Machine-learning estimates, not calculations

formula, space group, system, theory, remark, (-/0) charge transition level above the VBM [eV]
monoclinic hafnia, "P21/c, monoclinic", N in an interstitial position next to a K-for-Hf substitution, surrogate HSE06 hybrid DFT, shallow levels aren't counted, 1.87